| compound | space group | system | theory | remark | result |
|---|---|---|---|---|---|
| LaCuSe₂ | P2₁/c | copper interstitial (Cuᵢ), growth conditions most conducive to defect formation | ML-r2SCAN with HSE06 band edges | further charges may be stable | ΔHf (EF = E_VBM + Eg/2) 0.78 eV |
| PdO₂ | Pnma | oxygen interstitial (Oᵢ), growth conditions most conducive to defect formation | ML-r2SCAN with HSE06 band edges | further charges may be stable | ΔHf (EF = E_VBM + Eg/2) 2.83 eV |
| CaSi₂O₅ | Pbam | oxygen-site vacancy (VO), growth conditions most conducive to defect formation | ML-r2SCAN with HSE06 band edges | further charges may be stable | ΔHf (EF = E_VBM + Eg/2) 1.18 eV |
| MgCrO4 | I-4 | interstitial Sc | an ML model of the study of a defect (r2SCAN, against HSE06's band edges) | further charges may be stable | defect formation energy E_f (EF at midgap, most favorable chemical potentials) 2.44 eV |
| CaTi₆O₁₃ | P1̄ | aluminum substituting for titanium (AlTi) | an ML model of the study of a defect (r2SCAN, against HSE06's band edges) | further charges may be stable | defect formation energy E_f (EF at midgap, most favorable chemical potentials) 0.61 eV |
| ordered Cd₀.₈Zn₀.₂S | R3m | indium substituting for cadmium (InCd), growth conditions most conducive to defect formation | ML-r2SCAN with HSE06 band edges | further charges may be stable | ΔHf (EF = E_VBM + Eg/2) -0.60 eV |
| Li2BeSi2Ag2HgS8 | P-1 | Hg on Ag's site, in the growth that favours it most | ML-r2SCAN with HSE06 band edges | further charges may be stable | ΔHf (EF = E_VBM + Eg/2) 0.32 eV |
| ordered MgTe₀.₅Se₀.₅ | Cc | tellurium-site vacancy (VTe), growth conditions most conducive to defect formation | ML-r2SCAN+rVV10 with HSE06 band edges | further charges may be stable | ΔHf (EF = E_VBM + Eg/2) 1.83 eV |
| orthorhombic KCaF₃ | Pnma | hydrogen substituting for fluorine (HF), growth conditions most conducive to defect formation | ML-r2SCAN with HSE06 band edges | further charges may be stable | ΔHf (EF = E_VBM + Eg/2) 1.22 eV |
| MgSi2B6 | R3m | Zn on Si's site | an ML model of the study of a defect (r2SCAN, against HSE06's band edges) | further charges may be stable | defect formation energy E_f (EF at midgap, most favorable chemical potentials) 1.72 eV |
| Sr₃Mg₂CdZn₃Sb₆ | P31m | interstitial hydrogen (Hᵢ) | an ML model of the study of a defect (r2SCAN, against HSE06's band edges) | further charges may be stable | defect formation energy E_f (EF at midgap, most favorable chemical potentials) 1.28 eV |
| LiCrP₂S₆ | C2/c | chromium-site vacancy (VCr), growth conditions most conducive to defect formation | ML-r2SCAN+rVV10 with HSE06 band edges | further charges may be stable | ΔHf (EF = E_VBM + Eg/2) 1.95 eV |
| ordered BaSe₀.₅S₀.₅ | R3̄m | oxygen substituting for sulfur (OS), growth conditions most conducive to defect formation | ML-r2SCAN+rVV10 with HSE06 band edges | further charges may be stable | ΔHf (EF = E_VBM + Eg/2) 0.96 eV |
| MgCd₂ZnSe₄ | I4̄ | titanium substituting for cadmium (TiCd) | an ML model of the study of a defect (r2SCAN+rVV10, against HSE06's band edges, with one trapped carrier's self-interaction removed) | further charges may be stable | defect formation energy E_f (EF at midgap, most favorable chemical potentials) 0.74 eV |
| PmP₂O₆Br | P3m1 | carbon substituting for promethium (CPm), growth conditions most conducive to defect formation | ML-r2SCAN with HSE06 band edges | further charges may be stable | ΔHf (EF = E_VBM + Eg/2) 3.78 eV |
| GeC | R3m | carbon interstitial (Cᵢ), growth conditions most conducive to defect formation | ML-r2SCAN with HSE06 band edges | further charges may be stable | ΔHf (EF = E_VBM + Eg/2) 6.10 eV |
| AgCuZnSnTe₄ | I4̄ | nitrogen substituting for tellurium (NTe), growth conditions most conducive to defect formation | ML-r2SCAN+rVV10 with HSE06 band edges | further charges may be stable | ΔHf (EF = E_VBM + Eg/2) 3.09 eV |
| AsTeSe₂ | C2/c | arsenic-site vacancy (VAs), growth conditions most conducive to defect formation | ML-r2SCAN+rVV10 with HSE06 band edges | further charges may be stable | ΔHf (EF = E_VBM + Eg/2) 0.80 eV |
| CaZnGe₂O₆ | C2/c | germanium antisite on the zinc site (GeZn), growth conditions most conducive to defect formation | ML-r2SCAN with HSE06 band edges | further charges may be stable | ΔHf (EF = E_VBM + Eg/2) -0.56 eV |
| RbAlBP₂O₈(OH) | P2₁/c | aluminum-site vacancy (VAl), growth conditions most conducive to defect formation | ML-r2SCAN with HSE06 band edges | further charges may be stable | ΔHf (EF = E_VBM + Eg/2) 2.48 eV |
| K₃Na₂ReO₆ | C2/m | fluorine substituting for oxygen (FO), growth conditions most conducive to defect formation | ML-r2SCAN with HSE06 band edges | further charges may be stable | ΔHf (EF = E_VBM + Eg/2) -0.59 eV |
| Tl₂PbUSe₄ | P2/m | lead antisite on the thallium site (PbTl), growth conditions most conducive to defect formation | ML-r2SCAN with HSE06 band edges | further charges may be stable | ΔHf (EF = E_VBM + Eg/2) 0.29 eV |
| Sr2BiSbO6 | R-3 | Bi vacancy, in the growth that favours it most | ML-r2SCAN with HSE06 band edges | further charges may be stable | ΔHf (EF = E_VBM + Eg/2) -0.29 eV |
| HfO2 | P21/c | interstitial H, in the growth that favours it most | ML-r2SCAN with HSE06 band edges | further charges may be stable | ΔHf (EF = E_VBM + Eg/2) 1.08 eV |
| LuNbO₄ | C2/c | nitrogen substituting for oxygen (NO) | an ML model of the study of a defect (r2SCAN, against HSE06's band edges) | further charges may be stable | defect formation energy E_f (EF at midgap, most favorable chemical potentials) 1.85 eV |
| CsNa₂Bi | Pmmn | cesium interstitial (Csᵢ), growth conditions most conducive to defect formation | ML-r2SCAN+rVV10 with HSE06 band edges | further charges may be stable | ΔHf (EF = E_VBM + Eg/2) 0.68 eV |
| IrSnBr | Pbca | tin-site vacancy (VSn), growth conditions most conducive to defect formation | ML-r2SCAN with HSE06 band edges | further charges may be stable | ΔHf (EF = E_VBM + Eg/2) 3.26 eV |
| Rb₂Li₁₄Pb₃O₁₄ | Immm | rubidium-site vacancy (VRb), growth conditions most conducive to defect formation | ML-r2SCAN with HSE06 band edges | further charges may be stable | ΔHf (EF = E_VBM + Eg/2) 0.78 eV |
| Sr₂Si | Pnma | phosphorus substituting for silicon (PSi), growth conditions most conducive to defect formation | ML-r2SCAN with HSE06 band edges | further charges may be stable | ΔHf (EF = E_VBM + Eg/2) -0.08 eV |
| stannite-type CuZn₂GaS₄ | - | interstitial calcium (Caᵢ) | an ML model of the study of a defect (r2SCAN, against HSE06's band edges) | further charges may be stable | defect formation energy E_f (EF at midgap, most favorable chemical potentials) 3.81 eV |